Estimates only: a machine-learned model predicted what each named method would give, and no value below is a calculation or measurement. Some random noise has been added.

Here the binding energy (positive if they attract) (between neutral defects) for the (Ti(i)–Pt(i)) defect complex in germanium is given by ML-estimated DFT-HSE06 as 1.19 eV.
ML-estimated DFT-HSE06 neutral binding energy (referenced to the two isolated neutral defects, positive if pairing is favoured) for Bi on the Se sublattice directly beside one Au atom adsorbed on the sheet in MoSe2 monolayer: 1.1 eV.
Within the ML-estimated DFT-HSE06 approximation, the binding energy (positive if they attract) (between neutral defects) for Ag substituting for Ge adjacent to F substituting for Ge (Ag_Ge–F_Ge) in zinc-blende Si₀.₅Ge₀.₅ (long-range-ordered alloy) takes the value 1.7 eV.
Applied to an interstitial carbon atom adjacent to an interstitial ruthenium atom in Si-I, ML-estimated DFT-HSE06 gives the binding energy of the complex for neutral defects (positive if bound) as 1.2 eV.
The interstitial-to-cluster binding energy for the vacancy-centred Sb2V cluster in diamond cubic Si after capturing an interstitial Pt atom (remark: all defects neutral), according to ML-estimated DFT-HSE06, is 3.3 eV.
This section concerns Al at a site normally held by Si located at the Si(110)/TaGe2 boundary (remark: an idealized interface), whose interfacial segregation energy in ML-estimated DFT-r2SCAN is -0.92 eV.
Property: incremental interstitial binding energy; system: diamond-cubic germanium containing an interstitial Cu atom attached to a vacancy decorated with one S on adjacent substitutional sites (remark: all defects neutral); ML-estimated DFT-HSE06 value: about 3.4 eV.
According to ML-estimated DFT-HSE06, the sequential binding energy (energy with which the preformed neutral cluster holds one further neutral interstitial) for the complex formed when one Pd atom in an interstitial position joins the vacancy-dopant cluster C4V in diamond-cubic Ge (Fd-3m) equals 2.6 eV.
At the ML-estimated r2SCAN+rVV10 level, the relaxed work of separation for the Ir(001)/Ta3N5(011) stack with 11.6 atoms/nm² of S between the layers (remark: this method failed its lab check) is 0.7 J m⁻².
Property: relaxed separation work; system: the Rh(111)/baddeleyite-structured HfO2(001) junction incorporating an amount of Cl equivalent to 3/4 ML (remark: not checked against measurements); ML-estimated DFT-r2SCAN value: 0.6 J m⁻².
In ML-estimated DFT-HSE06, the binding energy of the added interstitial associated with the defect in diamond-cubic Ge (Fd-3m) made by adding an interstitial S atom to a vacancy decorated with four Zn on adjacent substitutional sites (remark: all defects neutral) is 5.0 eV.
Property: attachment energy (one extra neutral interstitial joining a neutral cluster, positive if bound); system: an interstitial Sc atom trapped by the As3V complex in diamond cubic Si (Fd-3m); ML-estimated DFT-HSE06 value: 3.0 eV.
For Re-terminated ReB2(0001) coated with Au(111), with 5.9 atoms of S per square nanometre at the boundary (remark: this method has passed no lab check, and failed one on pairs that react), the ML-estimated r2SCAN+rVV10 relaxed film-substrate work of separation is 0.5 J m⁻².
The ML-estimated DFT-HSE06 result for the stepwise interstitial binding energy of the defect in germanium made by adding an interstitial Ag atom to the vacancy-centred In4V cluster (remark: all defects neutral) is 1.7 eV.
If ML-estimated DFT-HSE06 is used for the Ag$_{\mathrm{Si}}$-P$_{\mathrm{Si}}$ associate in zinc-blende SiGe (an ordered alloy), the resulting association energy (positive if bound) for neutral pair from neutral constituents is 1.3 eV.
The ML-estimated DFT-HSE06 functional places the binding energy E<sub>b</sub> (neutral pair from neutral constituents, isolated defects minus complex) for the Zn<sub>i</sub>-Pt<sub>i</sub> complex in zinc-blende Si<sub>0.5</sub>Ge<sub>0.5</sub> (F-43m, #216, an ordered alloy) at 1.0 eV.
